- Gd₂CCl₂ in P3̄m1, #164: ML-r²SCAN+rVV10 hole mass 2.33 m_e
- NpC₄O₂F₂ in P1̄, #2: ML-r2SCAN meta-GGA hole mass 11.3 m_e
- MgSn2S3 in Pnma: ML-r2SCAN meta-GGA hole mass 0.51 m_e
- Ag₆SbAsS₈ in P2₁/c, #14: ML-r²SCAN+rVV10 hole mass 1.57 m_e
- V₃O₂(BO₃) in Pbam, #55: ML-r²SCAN+U hole mass 5.8 m_e
- Rb₄Ni₃O₆ (rubidium nickel oxide) in P1̄, #2: ML-r²SCAN+U hole mass 11.8 m_e
- K₂MgNiF₆ (potassium magnesium nickel fluoride) in P4/mmm, #123: ML-r²SCAN+U hole mass 12.3 m_e
- Sr₂BrClF₂ in P4mm, #99: ML-r²SCAN+rVV10 hole mass 2.69 m_e